Machine-learning estimates (not simulated directly).

When rhombohedral MgAl₄PtAu₈ in R-3m, #166 is calculated with ML-r²SCAN, the atomic volume is 17.1 A^3/atom.

We ran ML-r²SCAN on orthorhombic ScCoRu in Pmn2₁, #31 and found that its atomic volume is 15.2 A^3/atom.

We ran ML-r²SCAN on hexagonal Ca₂Cu₃Ga in P6₃/mmc, #194 and found that its atomic volume is 17.7 A^3/atom.

We ran ML-r²SCAN on orthorhombic Sn₃GdO in Cmcm, #63 and found that its atomic volume is 24.1 A^3/atom.